Machine-learning estimates, not calculations

Within ML-predicted r2SCAN+rVV10, SrHg(111)/hexagonal CuAlO2(11-20) (remark: this method failed a lab check: work of separation) is found to have a work of separation of 1.34 J/m².
Within ML-predicted r2SCAN+rVV10, Ta3AlC2(0001)/Cu(100) is found to have a work of separation of 4.37 J/m².
Hf(10-10)/TiGa3(001) was studied in ML-predicted r2SCAN+rVV10, where its work of separation equals 3.7 J/m².
Bi2Ir2O7(110)/LaInO3(100) was studied in ML-predicted r2SCAN+rVV10 (remark: this method failed a lab check: work of separation), where its work of separation equals 1.86 J/m².